Estimates for ideal, clean interfaces

At the surrogate r²SCAN+rVV10 level, a full-Heusler Co2FeAl(110)/cubic ZrC(100) junction shows a work of separation of 2.58 J/m².
At the surrogate r²SCAN+rVV10 level, Fm-3m Th(100) on P21/m Nb2Se3(10-1) shows a work of separation of 1.8 J/m².
At the surrogate r²SCAN+rVV10 level, a monoclinic LuNbO4(010)/rhombohedral CaCN2(01-12) junction shows a work of separation of 0.83 J/m².
According to surrogate r²SCAN+rVV10, a hexagonal close-packed Os(0001)/orthorhombic NbB(010) junction has a work of separation of 5.43 J/m².
According to surrogate r²SCAN+rVV10, an orthorhombic SnWO4(010)/rhombohedral CaPtF6(01-12) junction has a work of separation of 0.37 J/m².
At the surrogate r²SCAN+rVV10 level, P-3m1 AgScSe2(10-10) on P63/mmc InGaO3(0001) shows a work of separation of 0.97 J/m².
According to surrogate r²SCAN+rVV10, an orthorhombic LaRh(010)/wurtzite-stannite Cu2HgSiS4(010) junction (remark: this method failed a lab check: work of separation) has a work of separation of 1.35 J/m².
According to surrogate r²SCAN+rVV10, a cuprite Cu2O(111)/orthorhombic Li2PdO2(011) junction has a work of separation of 1.16 J/m².